Estimated by a model fitted to DFT

- Fm-3m Ir(100) on P6/mmm TaB2(10-12): surrogate r²SCAN+rVV10 work of separation (WoS) 5.52 J m⁻²
- magnesium titanate (01-12) [R-3]/cadmium diphosphide (100) [Pna2_1] junction: surrogate r²SCAN+rVV10 work of separation (WoS) 0.86 J m⁻²
- hafnium digermanide (021) [Cmcm]/SiGe(110) [F-43m] junction: surrogate r²SCAN+rVV10 (remark: this method failed a lab check: work of separation) work of separation (WoS) 1.86 J m⁻²
- Nb5Se4(110) [I4/m]/aluminum(100) [Fm-3m] junction: surrogate r²SCAN+rVV10 work of separation (WoS) 1.3 J m⁻²
- copper(II) sulfide (0001) [P6_3/mmc]/gallium nitride (0001)B [P6_3mc] junction: surrogate r²SCAN+rVV10 (remark: this method failed a lab check: work of separation) work of separation (WoS) 2.22 J m⁻²
- niobium nitride (100) [Fm-3m]/CuAu(001) [P4/mmm] junction: surrogate r²SCAN+rVV10 work of separation (WoS) 2.17 J m⁻²
- titanium monoboride (001) [Pnma]/titanium disilicide (001) [Cmcm] junction: surrogate r²SCAN+rVV10 work of separation (WoS) 3.63 J m⁻²
- niobium(110) [Im-3m]/zirconium monosilicide (001) [Cmcm] junction: surrogate r²SCAN+rVV10 work of separation (WoS) 3.45 J m⁻²
- indium bismuthide (102) [P4/nmm]/Rb2PtS2(011) [Immm] junction: surrogate r²SCAN+rVV10 (remark: this method failed a lab check: work of separation) work of separation (WoS) 0.33 J m⁻²
- Pnma Ni3B(010) on Pm-3m BaZrO3(100): surrogate r²SCAN+rVV10 (remark: this method failed a lab check: work of separation) work of separation (WoS) 2.29 J m⁻²
- platinum(100) [Fm-3m]/lanthanum bromide (11-20) [P6_3/m] junction: surrogate r²SCAN+rVV10 (remark: this method failed a lab check: work of separation) work of separation (WoS) 0.75 J m⁻²
- Fm-3m Ag(111) on P-6m2 NbN(10-10): surrogate r²SCAN+rVV10 work of separation (WoS) 1.43 J m⁻²
- dihafnium silicide (101) [I4/mcm]/YGe3(010) [Cmcm] junction: surrogate r²SCAN+rVV10 work of separation (WoS) 3.17 J m⁻²
- Im-3m Nb(110) on Fm-3m LaTe(100): surrogate r²SCAN+rVV10 work of separation (WoS) 1.88 J m⁻²
- zirconium(0001)/molybdenum disilicide-type tungsten disilicide (101) interface: surrogate r²SCAN+rVV10 (remark: this method has passed no lab check, and failed one on pairs that react) interfacial cleavage energy 4.18 J m⁻²
- lead(111)/Ti-terminated Mn5Si3-type pentatitanium trisilicide (0001) interface: surrogate r²SCAN+rVV10 (remark: this method has passed no lab check, and failed one on pairs that react) interfacial cleavage energy 1.94 J m⁻²
- bismuth(0001) [R-3m]/iridium(111) [Fm-3m] junction: surrogate r²SCAN+rVV10 work of separation (WoS) 1.7 J m⁻²
- R-3m B13C2(01-12) on Fm-3m Ag(100): surrogate r²SCAN+rVV10 work of separation (WoS) 2.26 J m⁻²
- sodium(100) [Im-3m]/indium bismuthide (001) [P4/nmm] junction: surrogate r²SCAN+rVV10 work of separation (WoS) 0.89 J m⁻²
- cobalt monosilicide (111) [P2_13]/lead selenide (100) [Fm-3m] junction: surrogate r²SCAN+rVV10 (remark: this method failed a lab check: work of separation) work of separation (WoS) 1.7 J m⁻²
- Im-3m Ta(100) on Pm-3n Nb3Te(100): surrogate r²SCAN+rVV10 work of separation (WoS) 4.27 J m⁻²
- P213 CoSi(100) on Fm-3m VN(100): surrogate r²SCAN+rVV10 work of separation (WoS) 1.81 J m⁻²
- iridium(001)/Fe2P-type palladium silicide (11−21) interface: surrogate r²SCAN+rVV10 (remark: this method has passed no lab check, and failed one on pairs that react) interfacial cleavage energy 4.33 J m⁻²
- P-3m1 BaMg2As2(10-11) on P63mc GaN(10-10): surrogate r²SCAN+rVV10 work of separation (WoS) 0.97 J m⁻²
- SmRh(110) [Pm-3m]/aluminum(110) [Fm-3m] junction: surrogate r²SCAN+rVV10 work of separation (WoS) 2.89 J m⁻²
- Imm2 SrSi6N8(110) on P4/nmm LaCuOSe(101): surrogate r²SCAN+rVV10 work of separation (WoS) 1.44 J m⁻²
- ZrPtGe(001) [Pnma]/Ti2Se(010) [Pnnm] junction: surrogate r²SCAN+rVV10 work of separation (WoS) 3.14 J m⁻²
- tantalum arsenide (001) [I4_1md]/Nb3B2(110) [P4/mbm] junction: surrogate r²SCAN+rVV10 work of separation (WoS) 5.48 J m⁻²
- tin monosulfide (100) [Pnma]/calcium bromide (010) [Pnnm] junction: surrogate r²SCAN+rVV10 work of separation (WoS) 0.21 J m⁻²
- CaTi2O4(001) [Cmcm]/magnesium orthosilicate (100) [Pnma] junction: surrogate r²SCAN+rVV10 (remark: this method failed a lab check: work of separation) work of separation (WoS) 2.19 J m⁻²
- barium oxide (100) [Fm-3m]/ruthenium ditelluride (100) [Pa-3] junction: surrogate r²SCAN+rVV10 work of separation (WoS) 0.42 J m⁻²
- Sr(001) on Si-ended Mo3Si(110) (A15 structure): surrogate r²SCAN+rVV10 (remark: this method has passed no lab check, and failed one on pairs that react) interfacial cleavage energy 2.06 J m⁻²